CdSe/Hg0.4375Cd0.125Mg0.4375Se on InP(001) | ML-HSE06 + spin-orbit coupling (remark: this method failed a lab check) | conduction band discontinuity ΔEc (positive if higher in Hg0.4375Cd0.125Mg0.4375Se): -0.1 eV
Zn0.5625Cd0.4375S0.75Te0.25–In0.5Al0.375Ga0.125P heterointerface on a (001) GaAs substrate | ML-HSE06 + spin-orbit coupling (remark: this method failed a lab check) | conduction band discontinuity ΔEc (positive if higher in In0.5Al0.375Ga0.125P): 0.5 eV
Ga0.5In0.5As–In0.5625Al0.3125Ga0.125As heterointerface on a (001) GaAs substrate | ML-HSE06 + spin-orbit coupling (remark: this method failed a lab check) | conduction band discontinuity ΔEc (positive if higher in In0.5625Al0.3125Ga0.125As): 0.2 eV
Ga0.4375In0.5625As–AlSb0.75As0.25 heterointerface on a (110) MgS0.6875Se0.3125 substrate | ML-HSE06 + spin-orbit coupling (remark: this method failed a lab check) | conduction band discontinuity ΔEc (positive if higher in AlAs0.25Sb0.75): 0.4 eV
In0.375Al0.625As0.1875P0.8125–Al0.5625In0.4375As heterointerface on a (001) GaAs substrate | ML-HSE06 + spin-orbit coupling (remark: this method failed a lab check) | conduction band discontinuity ΔEc (positive if higher in In0.4375Al0.5625As): 0.1 eV
Hg0.0625Mg0.9375S0.625Te0.375/In0.5625Al0.4375As on In0.625Al0.375As(001) | ML-HSE06 + spin-orbit coupling (remark: this method failed a lab check) | conduction band discontinuity ΔEc (positive if higher in In0.5625Al0.4375As): -0.5 eV
InP0.625As0.375–InAs heterointerface on a (001) Al0.125Ga0.875Sb substrate | ML-HSE06 + spin-orbit coupling (remark: this method failed a lab check) | conduction band discontinuity ΔEc (positive if higher in InAs): -0.3 eV
Cd0.5625Zn0.4375Se–MgTe0.25Se0.75 heterointerface on a (001) InP substrate | ML-HSE06 + spin-orbit coupling (remark: this method failed a lab check) | conduction band discontinuity ΔEc (positive if higher in MgSe0.75Te0.25): 1.0 eV
Al0.625Ga0.375As0.0625Sb0.9375–Mg0.625Zn0.375Se heterointerface on a (110) MgS0.3125Te0.6875 substrate | ML-HSE06 + spin-orbit coupling (remark: this method failed a lab check) | conduction band discontinuity ΔEc (positive if higher in Zn0.375Mg0.625Se): -0.6 eV
Si/Al0.625Ga0.375As on Si0.5Ge0.5(001) | ML-HSE06 + spin-orbit coupling (remark: this method failed a lab check) | conduction band discontinuity ΔEc (positive if higher in Al0.625Ga0.375As): 0.7 eV
ZnTe–MgSe heterointerface on a (001) GaAs substrate | ML-HSE06 + spin-orbit coupling (remark: this method failed a lab check) | conduction band discontinuity ΔEc (positive if higher in MgSe): -0.3 eV
In0.1875Ga0.8125As0.0625Sb0.9375–GaSb heterointerface on a (001) InAs0.625P0.375 substrate | ML-HSE06 + spin-orbit coupling (remark: this method failed a lab check) | conduction band discontinuity ΔEc (positive if higher in GaSb): 0.2 eV